ordered Mg0.75Zn0.25CrO4 (space group P-1, triclinic), (001) surface plane | ML-r²SCAN | ionization energy 8.09 eV
CsTaWN4 (space group P63), (21-31) surface | ML-r²SCAN+rVV10 | ionization energy 4.09 eV
CsNb3O6 (cesium niobium oxide) (space group R-3, rhombohedral), (01-12) surface plane | ML-r²SCAN+rVV10 | ionization energy 3.08 eV
Sr21Co14O43 (strontium cobalt oxide) (space group P-1, triclinic), (001) surface plane | ML-r²SCAN | ionization energy 3.51 eV